Compound; Space group; Case; Functional; Remark; Result
non-crystalline Zn4Se65Te31; -; -; ML-r²SCAN+rVV10; a learned potential made the glass; density 4.9 g/cm³
Pd contact to diamond(110); -; -; ML-r2SCAN; -; interface energy 3.8 J/m²
manganese; P63/mmc; aluminum dissolved at low concentration; ML-r2SCAN; -; heat of solution from its element -0.7 eV
Ti8C5(0001)/monoclinic HfO2(10-1), lattice match 2; -; -; ML-r²SCAN+rVV10; this method failed a lab check; work of separation 2.6 J/m²
Ba2Ag2TeSF2; P4mm; -; ML-HSE06; -; electronic permittivity 5.0
Li2CdIn2TeS12; Cm; neutral S vacancy defect, sulfur chemical potential at its upper limit; ML-r²SCAN+rVV10; -; defect formation energy 0.2 eV
CsMg4Sb2P; P4/mmm; at a temperature of 300 K; ML-r²SCAN+rVV10; -; isotopically pure lattice thermal conductivity 2.6 W/(m K)
PdSi3P2; P1; -; ML-HSE06 with spin-orbit coupling where it matters, over all directions; -; mean electron mass 0.25 m_e